Estimated by a model fitted to DFT

{"compound": "Zr₂Se (100) grown on Ta (110)", "method": "estimated r²SCAN+rVV10", "work of separation [J/m²]": 3.04}
{"compound": "LaRh (001) grown on WC (101̄0)", "method": "estimated r²SCAN+rVV10", "work of separation [J/m²]": 3.37}
{"compound": "Pt₂Si (112) grown on Cr₃C₂ (001)", "method": "estimated r²SCAN+rVV10", "work of separation [J/m²]": 3.84}
{"compound": "YPt₃ (111) grown on NbGe₂ (0001)", "method": "estimated r²SCAN+rVV10", "work of separation [J/m²]": 3.41}
{"compound": "PtS (001) grown on monoclinic BiVO₄ (010)", "method": "estimated r²SCAN+rVV10", "work of separation [J/m²]": 0.44}
{"compound": "BeSe (110) grown on BaSb₂O₆ (101̄2)", "method": "estimated r²SCAN+rVV10", "work of separation [J/m²]": 1.05}
{"compound": "AuSn (101̄0) grown on NiGe (011)", "method": "estimated r²SCAN+rVV10", "work of separation [J/m²]": 1.85}
{"compound": "V₃Si (100) grown on ZrGeO₄ (001)", "method": "estimated r²SCAN+rVV10", "remark": "this method failed a lab check: work of separation", "work of separation [J/m²]": 2.59}
{"compound": "TiSi (001) grown on Ba₂ZnAs₂ (110)", "method": "estimated r²SCAN+rVV10", "remark": "this method failed a lab check: work of separation", "work of separation [J/m²]": 1.11}
{"compound": "SrCaSn (100) grown on 4H SiC (112̄0)", "method": "estimated r²SCAN+rVV10", "work of separation [J/m²]": 1.44}
{"compound": "Y(0001) on TaSi2(0001) (C40 structure)", "method": "estimated r²SCAN+rVV10", "remark": "this method has passed no lab check, and failed one on pairs that react", "work of separation [J/m²]": 3.36}
{"compound": "Im-3m Cr(111) on Pmmn Cu3Al(021)", "method": "estimated r²SCAN+rVV10", "work of separation [J/m²]": 3.16}